Predictions of a model fitted to DFT for materials that may not exist

ML-r2SCAN meta-GGA predicts that YTa5H5 (P-6) has a room-temperature resistivity of 42.0 μΩ-cm. ML-r2SCAN meta-GGA predicts that MoPt (Pmma) has a room-temperature resistivity of 17.4 μΩ-cm. ML-r2SCAN meta-GGA predicts that Y2HfN3 (Immm, no. 71) has a room-temperature resistivity of 15.7 μΩ-cm. ML-r2SCAN meta-GGA predicts that Y2C3Sb (C2/m, no. 12) has a room-temperature resistivity of 39.2 μΩ-cm. ML-r2SCAN meta-GGA gives TlZr3Te2 (P4/mmm, no. 123) a room-temperature resistivity of 52 μΩ-cm. ML-DFT (PBEsol) predicts that Y3GeSe2 (Immm) has a room-temperature resistivity of 18.6 μΩ-cm. ML-PBEsol + spin-orbit coupling gives Sc3Sb2Te (P6_3/mmc, no. 194) a room-temperature resistivity of 25.1 μΩ-cm. ML-r2SCAN meta-GGA gives CaMgMn4Al4Ge4 (P-3m1, no. 164) a room-temperature resistivity of 45.1 μΩ-cm. ML-r2SCAN meta-GGA gives Pd16C (Im-3m, no. 229) a room-temperature resistivity of 23.6 μΩ-cm. ML-r2SCAN meta-GGA gives ScYB4 (P6/mmm, no. 191) a room-temperature resistivity of 11.9 μΩ-cm. ML-r2SCAN meta-GGA gives Zr3FeC4 (P-4n2, no. 118) a room-temperature resistivity of 64 μΩ-cm. ML-r2SCAN meta-GGA gives ordered Zr0.25Ti0.75N (Pm-3m, no. 221) a room-temperature resistivity of 22.0 μΩ-cm. ML-PBEsol + spin-orbit coupling predicts that Nb2MnRu (P1, no. 1) has a room-temperature resistivity of 100 μΩ-cm. ML-r2SCAN meta-GGA gives Ca2ZrO3 (C2/m, no. 12) a room-temperature resistivity of 40.7 μΩ-cm. ML-r2SCAN meta-GGA predicts that Mg3Pd3Ga8 (C2/m) has a room-temperature resistivity of 23.0 μΩ-cm. ML-DFT (PBEsol) gives Mn3Te4 (C2/m) a room-temperature resistivity of 58 μΩ-cm. ML-DFT (PBEsol) predicts that Th2Hf3 (Cmcm, no. 63) has a room-temperature resistivity of 71 μΩ-cm. ML-r2SCAN meta-GGA gives Ba8VNi3Ge12 (P4/mmm) a room-temperature resistivity of 122 μΩ-cm. ML-r2SCAN meta-GGA predicts that LaSn (Cmcm, no. 63) has a room-temperature resistivity of 55 μΩ-cm. ML-DFT (PBEsol) predicts that Zn16MoCl (P-42m, no. 111) has a room-temperature resistivity of 31.3 μΩ-cm. ML-DFT (PBEsol) predicts that NiCoMnS3 (P2_1/m, no. 11) has a room-temperature resistivity of 100 μΩ-cm. ML-r2SCAN meta-GGA predicts that NbGe (Cmcm) has a room-temperature resistivity of 51 μΩ-cm. ML-DFT (PBEsol) gives LiCuGe (P-6m2) a room-temperature resistivity of 12.2 μΩ-cm. ML-r2SCAN meta-GGA predicts that Sc5O6 (C2/m, no. 12) has a room-temperature resistivity of 32.1 μΩ-cm.